According to ML-RPBE, the (11-20) surface of InFeCa [P-62m] has an Ead of H using RPBE of -0.56 eV.
According to ML-BEEF-vdW, on RPBE's structures, the (10-10) surface of La5CuSb3 [P63/mcm] has a ΔE_ads of H* (DFT, BEEF-vdW) of -0.77 eV.
At the ML model of the study of adsorption in HSE06+D4 (starting from r2SCAN's structures) level, the (100) surface of Cd3ZnTe4 [P-43m] shows a HSE06-D4 adsorption energy of OH of 1.19 eV.
According to ML-RPBE, the (112) surface of Pd3Te21Ag2F10 [Pmmm] has an Ead of O using RPBE of 1.51 eV.
According to an ML model of the study of adsorption in HSE06 (starting from r2SCAN+rVV10's structures), the (1110) surface of FeTiScLaC3 [I-4m2] has a CO adsorption energy (HSE06) of -2.41 eV.
At the ML-DFT-r2SCAN level, the (0001) surface of BiRe3Rh57V12 [P31m] shows a ΔE_ads(NH3) at the r²SCAN level of -1.16 eV.
At the ML-RPBE level, the (0001) surface of Pd3Y5 [P63/mcm] shows a ΔE_ads(CO) at the RPBE level of -2.15 eV.
At the ML-RPBE level, the (010) surface of In4Rh2Y5 [Pbam] shows a ΔE_ads(CH3) at the RPBE level of 0.18 eV.
According to ML-RPBE, the (131) surface of In6CoCu [Cmmm] has an Ead of H using RPBE of -0.08 eV.
At the ML-DFT-r2SCAN level, the (0001) surface of Al3Hf3C5 [P63/mmc] shows an adsorption energy E_ads of S at the r2SCAN level of -2.52 eV.
At the ML-RPBE level, the (100) surface of skutterudite RhAs3 shows a ΔE_ads(OH) at the RPBE level of 0.04 eV.
According to ML-DFT-r2SCAN, the (10-10) surface of Ti3ZnN2 [P63/mmc] has an adsorption energy E_ads of Cl at the r2SCAN level of -2.66 eV.
At the ML-RPBE level, the (11-21) surface of AcNiTl [P-62m] shows an Ead of H using RPBE of -0.54 eV.
At the ML model of the study of adsorption in HSE06+D4 (starting from r2SCAN's structures) level, the (201) surface of C2WO6 [P42/mnm] shows a HSE06-D4 adsorption energy of OH of 0.42 eV.
According to an ML model of the study of adsorption in HSE06 (starting from r2SCAN+rVV10's structures), the (100) surface of In3C2 [P4/mmm] has a CO adsorption energy (HSE06) of -0.25 eV.
According to an ML model of the study of adsorption in HSE06+D4 (starting from r2SCAN+rVV10's structures), the (100) surface of Nb3Te2O12 [Pbcn] has a HSE06-D4 adsorption energy of CO of -0.38 eV.